# Approximate values from a learned model for known or invented materials (not calculations)

[ML-r2SCAN+rVV10] monolayer ZrNCl on TaN(110): unrelaxed work of separation = 1.57 J/m²
[ML-r2SCAN+rVV10] niobium nitride (100)/1L α-In2Se3 (tetrahedral indium down): unrelaxed work of separation = 1.47 J/m²
[ML-r2SCAN+rVV10] monolayer BiOCl on Ru(0001): unrelaxed work of separation = 0.58 J/m²
[ML-r2SCAN+rVV10] monolayer PtSe2 on ZrC(100): unrelaxed work of separation = 0.78 J/m²
[ML-r2SCAN+rVV10] zinc(0001)/1L palladium diselenide: unrelaxed work of separation = 0.54 J/m²
[ML-r2SCAN+rVV10] nickel(100)/1L tin selenide: unrelaxed work of separation = 2.90 J/m²
[ML-r2SCAN+rVV10] monolayer ZrSe3 on Pd(100): unrelaxed work of separation = 2.00 J/m²
[ML-r2SCAN+rVV10] ruthenium aluminide (110)/1L tungsten diselenide: unrelaxed work of separation = 1.15 J/m²
[ML-r2SCAN+rVV10] monolayer MoSe2 on Ag(111): unrelaxed work of separation = 0.71 J/m²
[ML-r2SCAN+rVV10] monolayer GeSe on Bi(0001): unrelaxed work of separation = 0.40 J/m²
[ML-r2SCAN+rVV10] palladium(110)/1L molybdenum disulfide: unrelaxed work of separation = 1.66 J/m²
[ML-r2SCAN+rVV10] silver(100)/1L α-In2Se3 (octahedral indium down): unrelaxed work of separation = 0.91 J/m²